Calculated results with some random noise added

| formula | symmetry | system | functional | result |
|---|---|---|---|---|
| 4H-SiC | - | nearest-neighbor O_C–B_C pair | approximate HSE | binding energy (positive if they attract) (B_C(-1) + O_C(+2) → B_C–O_C(+1)) 0.87 eV |
| Ga2O3 | C2/m | Mn migration by the interstitial mechanism, β-phase, charge +2, unpaired electrons: 5 | approximate r²SCAN | migration barrier (along [0 1 0]) 0.68 eV |